Estimated by a model fitted to DFT

compound, method, interfacial work of separation [J/m2]
BaNb2O6(001) (C2221)/Ge(100) (Fd-3m), estimated r²SCAN+rVV10, 1.04
TaIr3(100) (Pm-3m)/YIr2(110) (Fd-3m), estimated r²SCAN+rVV10, 4.82